ML estimates for possibly hypothetical materials

In3Mg in contact with a-HfSiO4 by ML-DFT (r2SCAN) (remark: a learned potential made the glass; this method failed a lab check) => WF_eff 3.85 eV
Sb3Pd in contact with a-ZrO2 by ML-DFT (r2SCAN) (remark: a learned potential made the glass; this method failed a lab check) => WF_eff 4.67 eV
crystalline TiY in contact with a-ZrO2, with 7 O/nm² at the interface by ML-DFT (r2SCAN) (remark: a learned potential made the glass; this method failed a lab check) => WF_eff 3.45 eV
Pb3Sn in contact with a-HfSiO4 by ML-DFT (r2SCAN) (remark: a learned potential made the glass; this method failed a lab check) => WF_eff 4.28 eV